formula, space group, theory, shear modulus μ [GPa]
triclinic MgSrBa2Ge2O8, P1, ML-DFT-r2SCAN, 43.5